Estimated by a model fitted to DFT

Crystal, Symmetry, System, Functional, Remark, Result
Si, -, "As(Si) diffusing via V(Si) in the +2 charge state, diamond-cubic", ML-predicted HSE06, -, migration energy 1.62 eV
ZrO2, P42/nmc, "potassium migration by the interstitial mechanism, tetragonal, charge +1", estimated r2SCAN, -, long-range migration barrier 1.71 eV
α-Al2O3, -, Li on Al's site next to Zn on Al's site, ML-estimated HSE06, shallow levels aren't counted, energy of the 0/-1 transition above the valence band top 1.17 eV
cubic In2O3, -, "extra, interstitial Li atom beside a F interstitial", estimated HSE06, -, association energy for F_i(-1) + Li_i(+1) → F_i–Li_i(0) 0.7 eV
SiC, P63mc, "vacancy-mediated Mn diffusion, 4H, on Si's site, paired with a vacancy of Si, charge +2", ML-estimated HSE06, -, migration barrier 5.44 eV
B3 AlAs, -, H atom at an interstitial site beside Ca replacing an Al atom, ML-predicted HSE06, -, complex binding energy for total charge 0 0.97 eV
α-quartz SiO2, -, Cr_i interstitial paired with an O_i interstitial, ML-predicted HSE06, -, binding energy of the pair in charge state +1 2.47 eV
β-Ga2O3, -, Mn on Ga's site next to Ti on Ga's site, ML-estimated HSE06, -, energy gain upon Mn_Ga(-1) + Ti_Ga(0) → Mn_Ga–Ti_Ga(-1) 0.06 eV